Q: What does ML-DFT (r2SCAN) give for Mn2B2Pt3 (Cmmm, #65)?
A: The plasma energy ħω_p is 4.1 eV.

Task: estimate the ML-r2SCAN, from the Fermi surface result for WLaPt (C2/c, #15).
Answer: mean intraband plasma frequency 3.1 eV